{"compound": "monoclinic Cd2CaO3", "space_group": "C2/c, No. 15", "system": "cadmium–oxygen anti-site defect pair, charge: 0", "method": "ML-r²SCAN+rVV10", "E_f (close antisite pair) [eV]": 8.2}
{"compound": "orthorhombic Pt7TaLa3", "space_group": "Cmcm, No. 63", "system": "tantalum–lanthanum anti-site defect pair, charge: 0", "method": "ML-r²SCAN", "E_f (close antisite pair) [eV]": 2.3}